Machine-learning estimates, not calculations

crystal, theory, remark, ideal work of separation [J m⁻²]
ZrTe2(0001) [P-3m1] grown on PrHg(111) [Pm-3m], ML-estimated r²SCAN+rVV10, -, 1.4
Na(110)/Nb-terminated Nb2AlC(0001) (211 MAX type), ML-estimated r²SCAN+rVV10, "this method has passed no lab check, and failed one on pairs that react", 1.5
Nb(110) on Mg-ended MgB2(0001) (aluminium diboride structure), ML-estimated r²SCAN+rVV10, "this method has passed no lab check, and failed one on pairs that react", 2.9
LiTl(100) [Pm-3m] grown on SrS(100) [Fm-3m], ML-estimated r²SCAN+rVV10, this method failed a lab check: work of separation, 0.6
W(110) on SrVO3(110) (cubic perovskite structure), ML-estimated r²SCAN+rVV10, "this method has passed no lab check, and failed one on pairs that react", 2.3
Pnnm FeP2(001) on P21 HfZrO4(102) [ferroelectric hafnia (210)], ML-estimated r²SCAN+rVV10, -, 1.6
P-4m2 InGaAs2(100) [zincblende (110)] on Pnma SrHfO3(010), ML-estimated r²SCAN+rVV10, -, 0.7
Al(001)/PdSi(011) (MnP type), ML-estimated r²SCAN+rVV10, "this method has passed no lab check, and failed one on pairs that react", 2.3
Zr5Te4(110) [I4/m] grown on YGe3(010) [Cmcm], ML-estimated r²SCAN+rVV10, -, 1.4
Pm-3m NdHg(100) on Cmcm YGe(001), ML-estimated r²SCAN+rVV10, -, 1.9
MoC(10-10) [P-6m2] grown on MnO2(100) [P42/mnm], ML-estimated r²SCAN+rVV10, this method failed a lab check: work of separation, 2
TbZn(110) [Pm-3m] grown on FeBO3(0001) [R-3c], ML-estimated r²SCAN+rVV10, this method failed a lab check: work of separation, 2.7
Pt3Sn(111)/Nb2C(01−11) (anti-CdI2 type), ML-estimated r²SCAN+rVV10, "this method has passed no lab check, and failed one on pairs that react", 3.5
Fd-3m LaNi2(111) on I4/mmm In(101), ML-estimated r²SCAN+rVV10, -, 2.3
Pbcn Rh2S3(010) on Fddd InOF(101), ML-estimated r²SCAN+rVV10, -, 1
V3B4(001) [Immm] grown on PtSi(100) [Pnma], ML-estimated r²SCAN+rVV10, -, 4.1